Learned estimates of DFT results for possibly hypothetical materials.

Task: estimate the ML-r²SCAN result for ordered Si$_{0.875}$Sn$_{0.125}$Te$_{0.25}$Se$_{1.75}$ (P$\bar{3}$m1, #164).
Answer: formation enthalpy -0.40 eV per atom

Q: What does ML-r²SCAN+rVV10 give for Ac$_4$CdSi$_2$SnBr$_8$ (C2/m, #12)?
A: The m$_e$* is 0.61 m0.

Q: What does ML-HSE06 give for ordered RbI$_{0.5}$Cl$_{0.5}$O$_4$ (I4$_1$/a, #88)?
A: The predicted bandgap energy is 4.80 eV.

Task: estimate the ML-r²SCAN result for Mg2CoIn (P4/mmm).
Answer: incompressibility 59 GPa

Task: estimate the ML-r²SCAN+rVV10 with HSE06 band edges result for Fm-3m CaS(100) on P63/mmc GaSe(0001).
Answer: valence band offset E$_v$(film) − E$_v$(substrate) 0.06 eV

Task: estimate the ML-r²SCAN result for Cr$_4$CoNiS$_8$ (F$\bar{4}$3m, #216) (remark: without LO-TO splitting).
Answer: highest-frequency Γ mode without LO–TO splitting 383 1/cm

Task: estimate the ML-r²SCAN result for CoCaO$_2$(112) surface (Cmcm, #63).
Answer: γ$_{surf}$ 0.96 J/m2

Task: estimate the ML-r²SCAN+rVV10 result for monolayer platinum ditelluride contacted by hafnium ditelluride.
Answer: ideal work of separation (unrelaxed) 0.25 J/m2

Q: What does ML-r²SCAN with hybrid band edges give for amorphous Si0.7Y0.3O1.85 on InGaP2 (remark: a learned potential made the glass; this method failed a lab check)?
A: The conduction-edge offset (barrier for electrons) is 3.10 eV.

Q: What does ML-r²SCAN with HSE06 band edges give for nitrogen on the germanium site in Ge$_3$N$_4$ (Fd$\bar{3}$m, #227) (in the growth that favours it most) (remark: further charges may be stable)?
A: The formation energy ΔE$_f$ with the Fermi level at the center of the bandgap is 7.80 eV.

Q: What does ML-r²SCAN give for Ga$_3$Ba$_3$N$_5$(110) surface (C2/c, #15)?
A: The ionisation energy is 2.29 eV.

Task: estimate the ML-r²SCAN+rVV10 with HSE06 band edges result for the molybdenum monocarbide (11$\bar{2}$0) [P$\bar{6}$m2]/sodium azide (01$\bar{1}$2) [R$\bar{3}$m] contact (remark: this method failed a lab check).
Answer: n-SBH 2.13 eV